Estimates for ideal, clean interfaces

Cr₂AlC(0001)/KI(100) junction by estimated r2SCAN+rVV10 (remark: this method failed a lab check: work of separation) → work of separation 0.44 J/m2
ZrGe(010)/Pd(111) junction by estimated r2SCAN+rVV10 → work of separation 4.03 J/m2
Hf₂S(0001)/Mg(10-11) junction by estimated r2SCAN+rVV10 → work of separation 2.5 J/m2
P63/mmc Pt2B(0001) on P63/mmc Hf(10-11) by estimated r2SCAN+rVV10 → work of separation 4.93 J/m2
Lu(10-11)/Ni₅Ge₃(110) junction by estimated r2SCAN+rVV10 → work of separation 3.8 J/m2
ZnO(10-10)/YVO₄(110) junction by estimated r2SCAN+rVV10 → work of separation 1.03 J/m2
FeRh(110)/CuInTe₂(001) junction by estimated r2SCAN+rVV10 (remark: this method failed a lab check: work of separation) → work of separation 1.78 J/m2
Ir(111)/Cr₂AlC(0001) junction by estimated r2SCAN+rVV10 → work of separation 6.2 J/m2
Hf₃Ge₂(110)/CaCrO₄(101) junction by estimated r2SCAN+rVV10 (remark: this method failed a lab check: work of separation) → work of separation 2.81 J/m2
P63/mmc Ta3AlC2(0001) on R-3m B6P(01-12) by estimated r2SCAN+rVV10 (remark: this method failed a lab check: work of separation) → work of separation 5.04 J/m2
YZn(100)/HfN(100) junction by estimated r2SCAN+rVV10 → work of separation 2.18 J/m2
R-3m PdCoO2(0001) on Fm-3m K2Te(111) by estimated r2SCAN+rVV10 (remark: this method failed a lab check: work of separation) → work of separation 1.48 J/m2